Properties predicted by machine learning.

amorphous Si₃N₄ gate dielectric on GaN / ML-r²SCAN with hybrid band edges (remark: a learned potential made the glass; this method failed a lab check) / electron barrier: 1.95 eV